Estimates, from a fitted model

For each compound: ML-estimated work function [eV]; ML-estimated Knoop hardness [GPa]; ML-estimated Young's modulus [gigapascals]; ML-estimated melting temperature [K]; ML-estimated atomic volume Ω [Å³]
Sr-Ho-Ag compound SrHoAg2 = 2.88 1.5 47.8 1088 26.5
ZnPdO2 = 5.32 6.5 142 1576 11.50
MnN0.9504O0.0096 = 4.10 10 278 1738 9.27
LaNi3S4 = 4.39 4.1 112 1520 17.03
BiH5CCl3N2 = 5.11 0.9 17.9 503 15.26
GeInTe = 4.41 2.1 44.7 926 29.9
CuSe7SiY3 = 4.78 4.3 79 1446 22.8
As4BeSe12 = 5.11 0.9 22.9 597 26.8